These calculated values have been blurred a little, so none is exact

Calculations on migration of interstitial tantalum in AlAs [F-43m] (zinc-blende, charge +2, unpaired electrons: 3) with approximate HSE06 (remark: If the spin changes on the way, to 1 unpaired electrons, the barrier in r2SCAN could be as low as 2.27 eV; If the spin changes on the way, to 1 unpaired electrons, the barrier in HSE06 could be as low as 2.34 eV) yield a kinetic barrier to long-range diffusion (in all three dimensions) of 2.37 eV.